Estimates for ideal, clean interfaces

| formula | theory | remark | ideal work of separation [J/m²] |
|---|---|---|---|
| Cu3Al(100) on top of YbIn(111) | surrogate r2SCAN+rVV10 | - | 2.4 |
| Cr5B3(101) on top of YGe(001) | surrogate r2SCAN+rVV10 | - | 3 |
| Cmcm ZrSi(010) on P63/mmc Er(10-10) | surrogate r2SCAN+rVV10 | - | 2.9 |
| Co2MnGa(110) on top of PdCoO2(01-12) | surrogate r2SCAN+rVV10 | - | 2.8 |
| Cu3Au(111) on MoN(10−11) (δ-MoN structure) | surrogate r2SCAN+rVV10 | this method has passed no lab check, and failed one on pairs that react | 2.8 |
| La(111) on YVO4(110) (zircon structure) | surrogate r2SCAN+rVV10 | this method failed a lab check: a work of adhesion's change between two substrates | 1.5 |
| Al(111) on Ni2Si(100) (Co2Si structure) | surrogate r2SCAN+rVV10 | this method has passed no lab check, and failed one on pairs that react | 3.1 |
| TbZn(100) on top of Sr(10-10) | surrogate r2SCAN+rVV10 | - | 1.4 |
| RuO2(110) on top of Fe(100) | surrogate r2SCAN+rVV10 | - | 3.2 |
| ZrS(001) on top of LiF(100) | surrogate r2SCAN+rVV10 | this method failed a lab check: work of separation | 0.3 |
| P4/nmm CuMnAs(001) on Fm-3m HoS(100) | surrogate r2SCAN+rVV10 | - | 1.9 |
| R-3m CuAlO2(01-12) on I4/m Ga2Te5(121) | surrogate r2SCAN+rVV10 | - | 0.5 |
| ZnTe(110) on top of RuAs2(101) | surrogate r2SCAN+rVV10 | - | 1 |
| CuAu(101) on top of Ge4As2Te7(0001) | surrogate r2SCAN+rVV10 | this method failed a lab check: work of separation | 1 |
| ThRh3(111) on top of SrHg(110) | surrogate r2SCAN+rVV10 | - | 2.2 |
| Ba2ZnAs2(010) on top of MgO(100) | surrogate r2SCAN+rVV10 | - | 0.5 |
| Ni3Si(100) on top of Hf(10-10) | surrogate r2SCAN+rVV10 | - | 5.1 |
| Sc5Ge3(0001) on top of TiO(001) | surrogate r2SCAN+rVV10 | - | 2.5 |
| Pm-3m ScF3(100) on F-43m ZnSe(100) | surrogate r2SCAN+rVV10 | - | 0.9 |
| PrH2(111) on top of MgMoO4(110) | surrogate r2SCAN+rVV10 | this method failed a lab check: work of separation | 1 |
| P63/mmc VP(10-10) on Fm-3m LuS(100) | surrogate r2SCAN+rVV10 | - | 1.7 |
| Ni3Sn4(100) on top of TmMg(100) | surrogate r2SCAN+rVV10 | - | 3.4 |
| zinc-blende BN(110) on top of BaS3(101) | surrogate r2SCAN+rVV10 | - | 0.6 |
| Na3As(0001) on top of SrS(100) | surrogate r2SCAN+rVV10 | - | 0.5 |
| Co2AlSi2(0001) on top of CrI3(0001) | surrogate r2SCAN+rVV10 | this method failed a lab check: work of separation | 0.4 |
| Cd(0001) on top of CsICl2(11-20) | surrogate r2SCAN+rVV10 | this method failed a lab check: work of separation | 0.3 |
| Rh(111) on top of WSi2(001) | surrogate r2SCAN+rVV10 | - | 5.2 |
| YAg(110) on top of Ba2ZrS4(110) | surrogate r2SCAN+rVV10 | this method failed a lab check: work of separation | 1.4 |
| CoGe2(111) on top of Lu(0001) | surrogate r2SCAN+rVV10 | - | 3.3 |
| CaPdF6(01-12) on top of RbTmO2(0001) | surrogate r2SCAN+rVV10 | - | 0.9 |
| InS(010) on top of Cu2HgSiS4(010) | surrogate r2SCAN+rVV10 | - | 0.4 |
| Cu(111) on top of Ni3B(010) | surrogate r2SCAN+rVV10 | - | 4.2 |